Estimated by a model fitted to DFT

crystal & space group & case & theory & result \\
\hline
bixbyite indium(III) oxide & - & Li_In–F_O center & estimated hybrid DFT (HSE06) & association energy (Fermi level at the host's own trapped hole's level, positive if bound) 0.33 eV \\
InGaZnO4 & P2/m & La on Zn's site next to N on O's site, an ordered alloy & estimated hybrid DFT (HSE06) & association energy (Fermi level at the conduction band minimum, positive if bound) 0.53 eV \\
diamond (carbon) & - & complex of the Ni interstitial and vanadium at a substitutional site & ML-hybrid DFT (HSE06) & association energy ((vanadium_C-Niᵢ)⁺ from vanadium_C⁺ + Niᵢ⁰, positive if bound) 1.39 eV \\
beta-silicon nitride & - & Zn_Si–Sc_Si center & estimated hybrid DFT (HSE06) & association energy ((Sc_Si-Zn_Si)⁰ from Sc_Si⁰ + Zn_Si⁰, positive if bound) 0.69 eV \\
cubic boron nitride & - & Fᵢ–Al_B center & estimated hybrid DFT (HSE06) & association energy ((Al_B-Fᵢ)⁻ from Al_B⁰ + Fᵢ⁻, positive if bound) 0.6 eV \\
zinc-blende indium phosphide & F-43m, no. 216 & Niᵢ–Sn_In center & ML-predicted hybrid DFT (HSE06) & association energy ((Sn_In-Niᵢ)⁺ from Sn_In⁺ + Niᵢ⁰, positive if bound) 0.07 eV \\
diamond cubic Si & Fd-3m & Ag on Si's site next to Au on Si's site & estimated hybrid DFT (HSE06) & association energy ((Ag_Si-Au_Si)²⁻ from Ag_Si⁻ + Au_Si⁻, positive if bound) 1.45 eV \\
low quartz (silica) & - & Sn_Si–Se_O center & ML-predicted hybrid DFT (HSE06) & association energy (Fermi level at the valence band maximum, positive if bound) 2.22 eV \\